Machine-learning estimates, not calculations

3C-SiC (space group F-43m), O on C's site next to Ti on C's site; ML-estimated HSE06 (remark: shallow levels aren't counted); (2+/+) thermodynamic transition level above the valence band edge: 1.68 eV
HfO2 (space group P2_1/c), interstitial ruthenium diffusion, monoclinic, charge state +1; ML-r2SCAN; migration barrier: 3.1 eV